Mg2PdGa16 (space group R3m); ML-r2SCAN meta-GGA; imaginary part of the dielectric function at 633 nm: 32.7